A fitted model's guesses (not calculations).

1. GdFe₈Bi₄B₃O₂₄ (P2₁/m): ML-r²SCAN me* 12.7 m₀
2. K₂CdFe₄O₁₄·2H₂O (P1̄): ML-r²SCAN me* 13.5 m₀
3. SrBeBiH (P3̄m1): ML-r²SCAN me* 0.43 m₀
4. Cd₂PCl₂ (I4/mmm): ML-r2SCAN+rVV10 me* 0.35 m₀
5. BaCu₂O₄ (I4₁/a): ML-r²SCAN me* 4.5 m₀
6. Y₃Sc₂Ga₃O₁₂ (yttrium scandium gallium garnet) (Ia3̄d): ML-r²SCAN me* 0.48 m₀
7. Sr₂OSe (Pmn2₁): ML-r2SCAN+rVV10 me* 0.40 m₀
8. Sb₂H₄C₈OF₂ (Cm): ML-r²SCAN me* 1.34 m₀
9. Na6Li9Np5Ta10N30 (P21/c): ML-r²SCAN me* 2.66 m₀
10. SnAuF5 (C2/c): ML-r²SCAN me* 0.71 m₀
11. ordered Mg₀.₂Cd₀.₈S (I4̄): ML-r2SCAN+rVV10 me* 0.202 m₀
12. CaSc2SiTe4S4 (P63mc): ML-r2SCAN+rVV10, without spin-orbit coupling, over all directions me* 0.55 m₀
13. MnAl₄CdI₁₆ (R3̄): ML-r2SCAN+U+rVV10 me* 2.36 m₀
14. Rb₂NaRe₃O₁₂ (R3̄m): ML-r²SCAN me* 5.6 m₀
15. C10Br18MnN4O10 (C2/m): ML-r2SCAN+U+rVV10 me* 9.0 m₀
16. Y₂O₂S (diyttrium dioxide sulfide) (Cmcm): ML-r²SCAN me* 0.85 m₀
17. Mg3(PO4)2 (C2/c): ML-r²SCAN me* 0.49 m₀
18. Ba₈Bi₅F (Cmc2₁): ML-r2SCAN+rVV10 me* 0.29 m₀
19. CsLiTlZnCl₇ (P2₁/m): ML-r2SCAN+rVV10 me* 0.98 m₀
20. Mg₂CaNi₃F₁₂ (R3̄m): ML-r2SCAN+U me* 10.9 m₀
21. KBaPtBi (Ama2): ML-r2SCAN+rVV10 me* 0.42 m₀
22. CaCu₂PtS₄ (I4̄2m): ML-r²SCAN me* 0.97 m₀
23. SnIrS (P2₁/c): ML-r²SCAN me* 1.04 m₀
24. SrLaReN₄ (P1̄): ML-r²SCAN me* 1.53 m₀